NbRh in P4/mmm, (312) surface
functional: ML-DFT (r2SCAN)
E_vac − EF: 4.14 eV

orthorhombic Ni3Os2Ga9 in Immm, #71, (001) surface
functional: ML-DFT (r2SCAN)
E_vac − EF: 4.43 eV